Estimates, from a fitted model

For each compound: ML-estimated volume per atom V₀ [Å³]; ML-estimated indentation hardness [gigapascals]; ML-estimated formation enthalpy [eV/atom]; ML-estimated bulk modulus B [GPa]
EuCaBaBiO6 [Pc] is 14.90 7.2 -2.67 117
K$_6$VTlAs$_4$ is 31.1 1.60 -0.53 21.5
ordered Rb$_{0.5}$K$_{0.5}$F is 20.6 0.346 -2.91 30.1
Zn3Sn is 18.28 1.66 0.00 64
CuAs$_7$PS$_7$Br$_{0.7}$Cl$_{0.3}$ is 26.0 1.28 -0.20 17.2
Li$_5$TmO$_4$ is 9.81 4.44 -2.57 92
SmCu3As3 is 17.36 3.18 -0.54 89
TiSn3 [Pm-3m] is 22.2 1.50 -0.25 76
Zr$_4$Zn$_2$Ni is 18.77 6.4 -0.37 106
cubic Tm$_{0.86}$Er$_{0.14}$Al$_2$ [No. 227] is 19.90 4.20 -0.51 89
FeNiAs is 12.72 3.96 -0.24 147
Cr$_2$SbS$_4$ is 19.11 3.82 -0.69 56
orthorhombic CsHoGeTe$_4$ [No. 19] is 36.7 1.61 -0.94 17.3
YSi$_4$Mo is 16.13 9.1 -0.52 137
Ba$_2$NaScB$_4$O$_{10}$ is 12.65 6.1 -3.04 64
CaLu$_2$Ag$_{16}$Ge$_2$Te$_{16}$ is 26.9 1.18 -0.39 39.9
Tb$_2$H$_{16}$SN$_3$O$_6$F$_9$ is 9.41 1.05 -1.70 33.6
GaGeSeBr$_7$Cl$_2$ is 32.5 0.96 -0.73 10.4
Ho$_2$Ti$_3$NiO$_{10}$ is 11.13 9.5 -3.25 184
BaLu$_2$Se$_{3.68}$S$_{0.32}$ is 27.4 2.74 -2.18 58
RbZr$_3$HgP$_3$S$_3$ is 23.5 4.12 -1.31 49.6
Cs$_2$NiS$_2$ is 33.1 1.36 -1.04 18.8
monoclinic Nb$_3$CN$_{3.84}$Cl$_7$O$_{0.16}$ [No. 14] is 22.6 1.89 -0.97 16.7
B3H3AsOCl2 is 15.89 1.66 -0.67 9.1
Cl$_3$H$_{13}$Cu$_2$Pd$_6$P$_2$O$_{11}$ is 11.19 2.84 -1.04 45.3
Ag$_2$Se$_{0.7}$S$_{0.3}$O$_4$ is 14.30 1.68 -0.74 57
SmAlIn is 24.1 3.08 -0.55 65
orthorhombic Sr$_2$NaNi$_3$O$_6$ [No. 69] is 12.55 8.0 -1.95 104
C$_6$Li$_{15}$P$_2$OBr$_3$ is 14.91 2.75 -0.80 31.1
CaSi2P2 is 20.5 6.7 -0.66 71
Na15Hf3Cd6P13 is 22.5 3.21 -0.60 40.5
orthorhombic AsMnSe$_3$ [No. 63] is 23.7 1.51 -0.42 32.0